Compound & Space group & Case & Functional & Remark & Result \\
\hline
Hf6MnGa2 & P-62m & (11-20) surface & ML-r²SCAN & - & surface energy 1.91 J/m2 \\
Sc₄Se₃S & Cmmm, orthorhombic & (0 1 0) facet & ML-r²SCAN & - & adsorption energy of N by r2SCAN 0.00 eV \\
PbAl₂S₃ (lead aluminum sulfide) & P-31m, trigonal & - & ML-r²SCAN & without LO-TO splitting & highest zone-center phonon 497 cm-1 \\
Mg3Tl8Cd9Se8 & Cm & - & ML-r²SCAN & - & resistivity at 300 K 82 μΩ cm \\
InScLiKTe₂ & P-1, triclinic & (1 0 -1) facet & ML-r2SCAN+rVV10 & - & ionization potential 3.54 eV \\
zabuyelite-type lithium carbonate (001)/nickel monoaluminide (110) interface & - & - & ML-r2SCAN+rVV10 & this method failed a lab check & work of separation 0.35 J/m² \\
KHf2TiN4 & Pm & (10-1) surface & ML-r²SCAN & - & work function 1.87 eV \\
a-Al₂O₃–HfO₂–ZrO₂ (47.1 mol% Al₂O₃, 32.4 mol% HfO₂, 20.6 mol% ZrO₂) & - & - & ML-r2SCAN+rVV10 & a learned potential made the glass & density 5.26 g/cm³ \\